Machine-learning estimates, not calculations

Calculations on Cu on Hf's site next to interstitial F in HfO2 [Pca21] with ML-HSE06 (remark: shallow levels aren't counted) yield a transition level ε(0/-1) measured from the VBM of 1.07 eV.

Calculations on the Fe_Ga–Ti_Ga pair in beta-gallia with surrogate HSE06 (remark: shallow levels aren't counted) yield a transition level ε(+1/0) measured from the VBM of 3.28 eV.